Calculated results with some random noise added

Interstitial F next to interstitial H in monoclinic HfO2 [P21/c] was studied in approximate DFT-HSE06 (remark: F_i–H_i can rearrange into a lower defect; the host may rearrange around F_i(0); F_i can rearrange into a lower defect), where its binding energy (positive if they attract) (F_i(0) + H_i(+1) → F_i–H_i(+1)) equals 0.31 eV.